Within ML-r²SCAN, ZrSc5Re4 (space group C2/m) is found to have a lowest-energy plasmon of 14.1 eV.